Ag2HgSiTeS3 (space group Cm); ML-r²SCAN; C13 43 GPa
Sr2YHoZn2Fe2 (space group Cmcm); ML-r²SCAN+rVV10 (remark: 4f moments left out); magnetic moment 0.001 μB per atom
Lu2Ni2O5 (space group P21/c); ML-r²SCAN; estimated smallest direct band-gap energy Eg,dir 1.86 eV
Er2SiO4Te (space group Pbcm); ML-HSE06; normal-incidence reflectance below the band gap 0.150
Ta2Pd3Zn2 (space group R-3m); ML-r²SCAN; electronic density of states at the Fermi level N(EF) 0.446 per eV per atom
SrLaCuTe3 (space group Cmcm); ML-r²SCAN; atomic volume 32.2 Å^3/atom
potassium hexabromotitanate (K2TiBr6) (space group P63mc); ML-r²SCAN; magnitude of dh 4.92 pC/N
BaSrPH3O6 (space group P-421m); ML-r²SCAN; maximum effective transverse piezoelectric stress constant of a clamped thin film 0.108 C/m²
SrScZrN3 (space group I4mm), at 300 K; ML-r²SCAN; Wigner coherence term as a percentage of total κL 4.8
Sr3V2O2S6 (space group P-3m1); ML-r²SCAN shifted to the HSE06 gap; estimated absorption threshold measured from the band-gap energy 0.205 eV
trigonal lanthanum oxysulfide (01-11)/cubic magnesium sulfide (100); ML-r²SCAN+rVV10 with HSE06 band edges; conduction-band edge of La2O2S above that of MgS -0.29 eV
AuPd14Mn (space group P4/mmm); ML-r²SCAN; spontaneous magnetization 0.404 T
BaLaCoNbO6 (space group P1); ML-r²SCAN+U; energy separation to the next conduction band of the same spin 0.08 eV
TiRuFe4 (space group F-43m); ML-r²SCAN; current spin polarization 24 %
Sr2LuMn2FeO9 (space group P21/c); ML-r²SCAN+U; fractional change in magnetic moment per fractional change in volume 0.24
MgAg4Pt3 (space group Pmm2); ML-r²SCAN; crystal binding energy relative to isolated atoms 3.95 eV atom⁻¹